Neural-network predictions

ML-DFT (r2SCAN) run on CaAuAl3 in I4mm, (101) surface finished: specific surface energy = 1.15 J/m²